Crystal & Functional & Remark & n-type SBH [eV] \\
\hline
I4/mmm ZrH2(112) on P-3m1 SrMg2N2(0001) & ML-r2SCAN+rVV10 with HSE06 band edges & this method failed a lab check & 0.90 \\
P63/mmc V2GaC(0001) on C2/c NdNbO4(010) & ML-r2SCAN+rVV10 with HSE06 band edges & this method failed a lab check; 4f levels left out & 0.82 \\
hexagonal MoSe$_{2}$(0001) with a cubic CoAl(111) overlayer & ML-r2SCAN+rVV10 with HSE06 band edges & this method failed a lab check & 0.55 \\
Im-3m Na(110) on P63/mmc BaAgSb(0001) & ML-r2SCAN+rVV10 with HSE06 band edges & this method failed a lab check & 0.48 \\
P63/mmc Ti3Al(0001) on Pa-3 RuTe2(110) & ML-r2SCAN+rVV10 with HSE06 band edges & this method failed a lab check & -0.38 \\
P63/mmc Ru(0001) on F-43m ScNiSb(110) & ML-r2SCAN+rVV10 with HSE06 band edges & this method failed a lab check & 0.17 \\
cubic ZnS(110) with a cubic Pd$_{3}$Sn(110) overlayer & ML-r2SCAN+rVV10 with HSE06 band edges & this method failed a lab check & 1.72 \\
orthorhombic InI(010) with a hexagonal WC(11$\bar{2}$0) overlayer & ML-r2SCAN+rVV10 with HSE06 band edges & this method failed a lab check & 0.64 \\
P63/mmc Tl(0001) on Pbca PdS2(001) & ML-r2SCAN+rVV10 with HSE06 band edges & this method failed a lab check & 0.20 \\
NaCl-type NaI(100) with an anti-ThCr2Si2-type Gd$_{2}$BiO$_{2}$(001) overlayer & ML-r2SCAN+rVV10 with HSE06 band edges & this method failed a lab check; 4f levels left out & 0.68 \\
cubic GeTe(110) with a body-centered cubic Nb(110) overlayer & ML-r2SCAN+rVV10 with HSE06 band edges & this method failed a lab check & 0.29 \\
cubic BeS(110) with a fcc Cu(111) overlayer & ML-r2SCAN+rVV10 with HSE06 band edges & this method failed a lab check & 1.54 \\
M-LiTa$_{3}$O$_{8}$(110) with an orthorhombic Cr$_{3}$C$_{2}$(101) overlayer, fit 2 & ML-r2SCAN+rVV10 with HSE06 band edges & this method failed a lab check & 0.68 \\
cubic NaCl(100) with a cubic LaSe(100) overlayer, fit 2 & ML-r2SCAN+rVV10 with HSE06 band edges & this method failed a lab check & 0.85 \\
cubic LiCl(100) with a rhombohedral Bi(01$\bar{1}$2) overlayer & ML-r2SCAN+rVV10 with HSE06 band edges & this method failed a lab check & 3.85 \\
Pm-3m ScAl3(100) on I4/mmm Bi2O2Se(103) & ML-r2SCAN+rVV10 with HSE06 band edges & this method failed a lab check & -0.57 \\
R-3m HgIn(11-20) on P63mc CdSe(11-20) & ML-r2SCAN+rVV10 with HSE06 band edges & this method failed a lab check & 0.06 \\
M-LiTa$_{3}$O$_{8}$(010) with a hexagonal Re(10$\bar{1}$0) overlayer & ML-r2SCAN+rVV10 with HSE06 band edges & this method failed a lab check & 0.66 \\
orthorhombic CaSnO$_{3}$(010) with a hexagonal MoP(10$\bar{1}$1) overlayer & ML-r2SCAN+rVV10 with HSE06 band edges & this method failed a lab check & 1.02 \\
P42/mnm MoO2(100) on Pnma GeS(100) & ML-r2SCAN+rVV10 with HSE06 band edges & this method failed a lab check & 1.72 \\
monoclinic AlGa$_{3}$N$_{4}$(010) [wurtzite (11-20)] with an orthorhombic Cu$_{3}$Sn(001) overlayer & ML-r2SCAN+rVV10 with HSE06 band edges & this method failed a lab check & 1.58 \\
P4/mmm NbIr(110) on I41/a SrZnF4(001) & ML-r2SCAN+rVV10 with HSE06 band edges & this method failed a lab check & 1.68 \\
P63/mmc Ho(0001) on Fddd RuAl2(111) & ML-r2SCAN+rVV10 with HSE06 band edges & this method failed a lab check; 4f levels left out & 0.85 \\
hexagonal MoSe$_{2}$(0001) with a cubic Ir$_{3}$Ge$_{7}$(100) overlayer & ML-r2SCAN+rVV10 with HSE06 band edges & this method failed a lab check & 0.55 \\
rhombohedral B(01$\bar{1}$2) with a face-centered cubic Au(100) overlayer & ML-r2SCAN+rVV10 with HSE06 band edges & this method failed a lab check & 1.57 \\
cubic BeSe(100) with a cubic Ca(110) overlayer, fit 2 & ML-r2SCAN+rVV10 with HSE06 band edges & this method failed a lab check & 0.91 \\
Pm-3m ScPt3(111) on I-43d Bi4Si3O12(110) & ML-r2SCAN+rVV10 with HSE06 band edges & this method failed a lab check & 2.30 \\
cubic ZnSe(100) with a tetragonal Ti$_{5}$Si$_{4}$(001) overlayer & ML-r2SCAN+rVV10 with HSE06 band edges & this method failed a lab check & 1.08 \\
trigonal Ag$_{2}$BaS$_{2}$(10$\bar{1}$1) with a trigonal Sb$_{2}$Te(0001) overlayer & ML-r2SCAN+rVV10 with HSE06 band edges & this method failed a lab check & 1.20 \\
trigonal Pr$_{2}$O$_{3}$(0001) with a hexagonal La(0001) overlayer & ML-r2SCAN+rVV10 with HSE06 band edges & this method failed a lab check; 4f levels left out & 0.92 \\
hexagonal BN(0001) with an orthorhombic TiSi(110) overlayer & ML-r2SCAN+rVV10 with HSE06 band edges & this method failed a lab check & 2.40 \\
rhombohedral Bi$_{2}$Te$_{2}$Se(0001) with a TaN(10$\bar{1}$1) [P$\bar{6}$m2] overlayer & ML-r2SCAN+rVV10 with HSE06 band edges & this method failed a lab check & -0.80 \\